Cd3Ta5O15 (space group P4/mbm) by ML-r²SCAN => min. plasma freq. 1.01 eV
orthorhombic Cr2TiGe6 (space group C222) by ML-r²SCAN => min. plasma freq. 1.47 eV
orthorhombic In2Zn2NbZr (space group Fmm2) by ML-r²SCAN => min. plasma freq. 2.58 eV
Ba4Mg9Zn4Rh2 (space group Ibam) by ML-r²SCAN => min. plasma freq. 2.25 eV